These notes report only estimates from a machine-learned model of what the named methods would give, not calculations or measurements. Some random noise has been added.

Q: What is the ML-estimated HSE06 pair binding energy for neutral defects (isolated defects minus complex) for a scandium interstitial adjacent to a barium-on-zirconium substitution (Sc_i–Ba_Zr) in zircon-type O4SiZr? A: 7.91 eV.
The separation energy per unit area (after relaxation, impurity kept on the side that minimizes the energy) that ML-estimated r2SCAN assigns to the Au (111)/MoN-terminated MoN (11-20) (δ-MoN type) stack with 11.6 atoms/nm² of Cl between the layers (remark: not checked against measurements) is about 0.6 J m-2.
ML-estimated HSE06 predicts the complex binding energy (neutral pair from neutral constituents, energy released on pairing) for the (P_O + Ti_Sc) complex in C-type scandium oxide to be 2.8 eV.
If you need the binding energy of the complex (> 0 is attractive) for neutral pair from neutral constituents for interstitial F next to interstitial Nb in zinc-blende SiGe (F-43m, an ordered alloy), ML-estimated HSE06 gives about 1.16 eV.
The short answer is that the ML-estimated r2SCAN interface segregation energy (lowest-energy interface site minus semiconductor bulk site) for one Zn atom in place of a host Si atom placed at the Ba-on-SiGe (110) interface (remark: an idealized interface) is -1.10 eV.
The entry for the titanium interstitial adjacent to a nickel atom occupying an aluminum lattice site in aluminum arsenide records the ML-estimated HSE06 binding energy (positive if they attract) (between neutral defects) as about 1.7 eV.
For the binding energy Eb (neutral defects, energy released on pairing) for Zr on Si's site next to interstitial W in zinc-blende SiGe (F-43m, an ordered alloy), the ML-estimated HSE06 value is 1.1 eV.
The ML-estimated HSE06 number for the binding energy (positive if they attract) (between neutral defects) of interstitial Ru next to interstitial S in zinc-blende SiGe (F-43m, an ordered alloy) is 0.6 eV.
If you need the work of separation (relaxed, with the impurity staying on whichever surface gives the lower energy) for Cu (111) deposited over 9.9 atoms/nm² of F on RuO2 (100) (rutile type) (remark: this method has passed no lab check, and failed one on pairs that react), ML-estimated r2SCAN+rVV10 gives 1.2 J m-2.
For reference, the ML-estimated r2SCAN segregation energy per dopant atom for interstitial Fe where ScPd3 meets Si (001) (remark: an idealized interface) is about -1.99 eV.
Our ML-estimated r2SCAN estimate of the solute segregation energy (energy with the dopant at its preferred interface site less that with it in the semiconductor) for Sc at an interstitial site at the Si (111) face beneath a layer of Sn (remark: an idealized interface) is about -2.0 eV.
As for the Nb (110)/Zr-terminated CaZrO3 (010) (orthorhombic perovskite type) interface after the addition of 1.2e15 Mn atoms per square centimetre (remark: not checked against measurements), the work of adhesion (energy per area to part the interface into relaxed surfaces, leaving the impurity where the energy is lower) with ML-estimated r2SCAN comes out at 1.6 J m-2.
